formula & functional & grain boundary segregation free energy [eV] \\
\hline
Co host with Ti solute at T = 400 K & ML-r²SCAN & -0.38 \\
Ti host with Br solute at T = 900 K & ML-r²SCAN & -0.53 \\
Ga in Ag at 550 K & ML-r²SCAN & -0.19 \\
Ti host with Ta solute at T = 750 K & ML-r²SCAN & -0.21 \\
H in Cu at 500 K & ML-r²SCAN & -0.22 \\
Cr in Mo at 800 K & ML-r²SCAN & -0.38 \\
Au host with S solute at T = 500 K & ML-r²SCAN & -0.69 \\
Ag host with Zn solute at T = 800 K & ML-r²SCAN & -0.14 \\